# Output of a DFT surrogate for real and hypothetical materials (not simulated directly)

- a-W0.56C0.18N0.04H0.22 (ρ = 2.494 g/cm³): ML-r²SCAN+rVV10 (remark: a learned potential made the glass) formation energy per atom 0.39 eV per atom
- RbLi2PO4 (Pmn21): ML-DFT (r2SCAN) optical permittivity ε_opt 2.44
- rhombohedral Cu2CdSnS4 (No. 166): ML-DFT (r2SCAN) formation energy from the elements -0.43 eV per atom
- AlPt4 (I4/m), (121) surface: ML-RPBE RPBE-calculated hydrogen adsorption energy ΔE_H* -0.36 eV
- orthorhombic InAl2P3 (No. 44): ML-r²SCAN, quasi-harmonic to first order αV/3 at 300 K (r2SCAN) 4.0 ×10⁻⁶ K⁻¹
- monoclinic Gd2AuAg (No. 11): ML-DFT-PBEsol formation energy from the elements -0.53 eV per atom
- monoclinic Ca7CoTi6Ir2Se24 (No. 8): ML-DFT (r2SCAN) formation energy from the elements -1.40 eV per atom
- a-Si0.59La0.24Ti0.17O1.88: ML-r²SCAN+rVV10 (remark: a learned potential made the glass) E 73 GPa
- β-Al0.75In0.25GaO3–β-Al1.25Ga0.75O3 heterointerface, (001) orientation, at the in-plane lattice constant of β-Al0.75Ga1.25O3: an ML model of a dielectric-dependent hybrid + spin-orbit coupling (remark: this method failed a lab check) VBO (first layer − the second layer) 0.22 eV
- monoclinic Ba3Ho2Zn8InGa4 (No. 10): ML-DFT (r2SCAN) formation energy from the elements -0.40 eV per atom
- tetragonal MnAs2O4 (No. 135): ML-r²SCAN+U predicted energy gap 2.58 eV
- Ca0.5Pb0.5Zr0.5Hf0.5O3–BaSnO3 heterointerface, (001) orientation, at the in-plane lattice constant of SrTiO3: an ML model of a dielectric-dependent hybrid + spin-orbit coupling (remark: this method failed a lab check) CBO (second layer − the first layer) -2.46 eV
- orthorhombic PbTi2O6 (No. 62): ML-hybrid DFT (HSE06) (remark: without LO-TO splitting) highest optical phonon frequency at Γ 827 cm-1
- hexagonal TiMg3 (No. 194), (20-21)-oriented surface: ML-DFT (r2SCAN) workfunction 3.83 eV
- 1L Bi2Se3 contacted by TaN(110): ML-r²SCAN+rVV10 with HSE06 band edges (remark: this method failed a lab check) Ec − EF at the interface -0.52 eV
- monoclinic Eu2MgVO6 (No. 12): ML-r²SCAN, from the Fermi surface direction-averaged plasma frequency 0.64 eV
- U3ScGe5 (P63/mcm): ML-DFT-PBEsol electrical resistivity at 300 K 98 micro-ohm cm
- yttrium in nickel at 750 K: ML-DFT (r2SCAN) free energy of solute segregation to grain boundaries -1.68 eV
- monoclinic KLi2ErI6 (No. 5): ML-r²SCAN+rVV10 shear modulus G 7.0 GPa
- monoclinic RbNiCoF6 (No. 4): ML-r²SCAN+U electron effective mass m* 29 m_e
- PbTi0.25Ge0.75O3–La0.5Y0.5Al0.75Lu0.25O3 heterointerface, (001) orientation, at the in-plane lattice constant of LSAT: an ML model of a dielectric-dependent hybrid + spin-orbit coupling (remark: this method failed a lab check) VBO (first layer − the second layer) 0.80 eV
- monoclinic CaMn(PO4)2 (No. 12): ML-hybrid DFT (HSE06) optical permittivity ε_opt 3.65
- hexagonal Ir (No. 194), Sn at infinite dilution: ML-DFT (r2SCAN) solution enthalpy referenced to the pure solute element 0.66 eV
- monoclinic (C2TeF7)(AsF6) (No. 14): ML-HSE06+D3 predicted energy gap 6.65 eV